Calculated results with some random noise added

monoclinic HfO2, Ba on Hf's site next to interstitial F / approximate HSE06 (remark: Ba_Hf–F_i can rearrange into a lower defect; F_i can rearrange into a lower defect) / binding energy (positive if they attract) (Fermi level at the conduction band's bottom) 0.6 eV
zinc-blende GaP, magnesium atom occupying a gallium site next to a phosphorus vacancy / approximate HSE06 (remark: v_P can rearrange into a lower defect) / association energy for Mg_Ga(-1) + v_P(0) → Mg_Ga–v_P(-1) 1.05 eV